Estimates for ideal, clean interfaces

{"compound": "P4/nmm LaSF(001) on I-42d CdSiAs2(110)", "method": "surrogate r2SCAN+rVV10", "work of separation [J/m²]": 0.8}
{"compound": "Fm-3m ZrO2(110) with a C2221 Y3TaO7(010) overlayer", "method": "surrogate r2SCAN+rVV10", "work of separation [J/m²]": 1.3}
{"compound": "Pnma SrRuO3(010) with a Fm-3m NiSi2(110) overlayer", "method": "surrogate r2SCAN+rVV10", "work of separation [J/m²]": 2.5}
{"compound": "I4/mmm SrGa4(101) with a Cmce Ga(111) overlayer", "method": "surrogate r2SCAN+rVV10", "work of separation [J/m²]": 1.8}
{"compound": "Cmce Bi2TeO6(110) with a Cmcm TiSi2(001) overlayer", "method": "surrogate r2SCAN+rVV10", "remark": "this method failed a lab check: work of separation", "work of separation [J/m²]": 2.5}
{"compound": "Pm-3m LiTl(111) with a P4/mmm PdHg(110) overlayer", "method": "surrogate r2SCAN+rVV10", "work of separation [J/m²]": 1.5}
{"compound": "Fd-3m MgAl2O4(110) with a Pm-3m TiIr3(110) overlayer", "method": "surrogate r2SCAN+rVV10", "remark": "this method failed a lab check: work of separation", "work of separation [J/m²]": 2.2}
{"compound": "R-3m LiCoO2(0001) on R-3c NaNO3(0001)", "method": "surrogate r2SCAN+rVV10", "work of separation [J/m²]": 0.5}
{"compound": "R-3m KTbS2(10-11) with a Fm-3m HfN(100) overlayer", "method": "surrogate r2SCAN+rVV10", "remark": "this method failed a lab check: work of separation", "work of separation [J/m²]": 0.9}
{"compound": "Cmcm Sr2Ta2O7(010) with a P42/mnm ZnF2(100) overlayer", "method": "surrogate r2SCAN+rVV10", "work of separation [J/m²]": 0.6}
{"compound": "Fm-3m ZrN(100) with a Pm-3m ZrRu(100) overlayer", "method": "surrogate r2SCAN+rVV10", "work of separation [J/m²]": 5.1}
{"compound": "Pnma Ni2Ge(100) with a Pnma Pt3Ge2(100) overlayer", "method": "surrogate r2SCAN+rVV10", "work of separation [J/m²]": 3.1}